Surrogate-model predictions

## monoclinic HfO2 (P21/c), complex of Si on the Hf site and a Na atom at an interstitial site
ML-predicted HSE06 results
reaction energy gain for Si_Hf(-2) + Na_i(+1) → Si_Hf–Na_i(-1): 1.35 eV

## β-Ga2O3, Ca on the Ga sublattice in the first coordination shell of one Sr atom in place of a host Ga atom
ML-predicted HSE06 results
binding energy of the neutral pair: 0.54 eV

## InGaZnO4 (P2/m), nearest-neighbour configuration of W on the Ga sublattice and W substituting for Ga, an ordered alloy
ML-predicted HSE06 results
remark: shallow levels aren't counted
+4/+3 thermodynamic level (from VBM): 1.96 eV

## BN (F-43m), V_B defect directly beside the Cu interstitial
ML-HSE06 results
remark: shallow levels aren't counted
+2/+1 charge-state transition energy above the VBM: 0.12 eV